ML-r2SCAN gives the neutral v_{Ru} defect in Ru2MoMg (Fm-3m) (Ru-rich limit) a ΔE_f of 2.34 eV.
ML-r²SCAN+rVV10 gives the (101) surface of CuPtIrS4 (Imma) a surface energy per unit area of 1.13 J m-2.
ML-r²SCAN+U predicts that CuPa2MoO8 (I-4m2) has a CBM effective mass of 3.1 m_e.
ML-r²SCAN+U gives Ba3Fe2IrO9 (P63mc) a shear modulus of elasticity of 63 GPa.
ML-r2SCAN predicts that Li in the Ir matrix (T = 650 K) has a grain boundary segregation free energy of -0.36 eV.
ML-r2SCAN predicts that amorphous Ge27As39S28Te6 (remark: a learned potential made the glass) has a static k value of 13.9.
ML-r2SCAN gives In3Cu4Sb2Pd22Ru3 (Pmc21) a shear modulus of elasticity of 53 GPa.
ML-r²SCANh gives CoVMoO7 (P-1) a predicted band gap of 2.87 eV.